Ca4P2O (space group No. 139), (001) face by ML-DFT (r2SCAN) => adsorption energy of H by r2SCAN 1.05 eV